Al0.8125Ga0.1875As/Si0.125Ge0.875 on Si(001) | ML-HSE06 + SOC (remark: this method failed a lab check) | band offset VBM(Al₀.₈₁₂₅Ga₀.₁₈₇₅As) − VBM(Si₀.₁₂₅Ge₀.₈₇₅): -0.98 eV
Zn8TeSe2S5 [C2], interstitial Fe | an ML model of the study of a defect (r²SCAN, against HSE06's band edges) (remark: further charges may be stable) | defect formation energy E_f (E_F at midgap, most favorable chemical potentials): 2.19 eV
Hg2ZrO4 [C2/c] | ML-r²SCAN+U | heat of formation: -1.85 eV atom⁻¹
Ba2Ir2In3Sn [Cm] | ML-r²SCAN, quasi-harmonic to first order | direction-averaged linear expansion coefficient α_L(300 K) computed with the r2SCAN functional: 13.2 ppm/K